Formula	Symmetry	System	Functional	Remark	Result
cubic TiVRu2	Fm-3m, No. 225	-	ML-r²SCAN	-	bulk modulus B0 246 GPa
Hf3Fe8Zn	Pmn21	-	ML-r²SCAN	-	plasma energy ħω_p 2.5 eV
junction between ZnCdSe (Zn fraction 0.4375) and GaAs, (001) orientation, at the in-plane lattice constant of GaAs	-	-	ML-HSE06 with spin–orbit coupling	this method failed a lab check	conduction band step from Zn0.4375Cd0.5625Se to GaAs 0.4 eV
amorphous lanthanum hafnium zirconium oxide (Hf/(La+Hf+Zr) = 0.24, Zr/(La+Hf+Zr) = 0.06)	-	-	ML-r2SCAN with HSE06's shift	a learned potential made the glass; this method failed a lab check	estimated optical band gap (Tauc) 5.2 eV
junction between In0.0625Al0.0625Ga0.875As0.625P0.3125Sb0.0625 and GeSn (Sn fraction 0.03125), (001) orientation, at the in-plane lattice constant of Ge	-	-	ML-HSE06 with spin–orbit coupling	this method failed a lab check	valence band step from Ge0.96875Sn0.03125 to In0.0625Al0.0625Ga0.875As0.625P0.3125Sb0.0625 -0.6 eV
YPd3/AlN (0001) stack	-	-	ML-r²SCAN	-	interface energy E_int 1.7 J m-2
rhombohedral Mg2Cd2Sb3P2	R3m, No. 160	-	ML-r²SCAN	-	plasma energy ħω_p 2.8 eV
orthorhombic GeAsS	Pnna, No. 52	substitutional iridium impurity at the sulfur site, at the allowed chemical potentials that minimize its formation energy	ML-r2SCAN+rVV10 with HSE06 band edges	further charges may be stable	defect formation energy E^f for a mid-gap Fermi level 2.7 eV
triclinic La4CaW2O12	P-1, No. 2	-	ML-r2SCAN+U	-	bulk modulus B0 126 GPa
RbCl (100) [Fm-3m]/Gd2Sn2O7 (110) [Fd-3m]	-	-	ML-r2SCAN+rVV10	this method failed a lab check	work of separation (WoS) 0.4 J m-2
defect chalcopyrite ZnIn2Se4	-	-	ML-r²SCAN	-	bulk modulus B0 35 GPa
monoclinic Au2SnAs(10-2)	P21/c, No. 14	-	ML-r2SCAN+rVV10	-	surface energy per unit area 0.7 J m-2
junction between GaAsP (P fraction 0.5625) and Si0.53125Ge0.40625Sn0.0625, (110) orientation, at the in-plane lattice constant of Sn	-	-	ML-HSE06 with spin–orbit coupling	this method failed a lab check	valence band step from Si0.53125Ge0.40625Sn0.0625 to GaAs0.4375P0.5625 -0.3 eV
Al(ClO3)3	P63	-	ML-r²SCAN	-	static relative permittivity 4.8
amorphous TbGaO4/GaN gate stack	-	-	ML-r2SCAN with hybrid band edges	a learned potential made the glass; this method failed a lab check; 4f levels left out	conduction band step from GaN to TbGaO4 1.2 eV
orthorhombic Sr11Ag3Al4	Pmmn, No. 59	neutral vacancy on the silver sublattice, μ_Ag at the Ag-rich limit	ML-r²SCAN	-	formation enthalpy 0.8 eV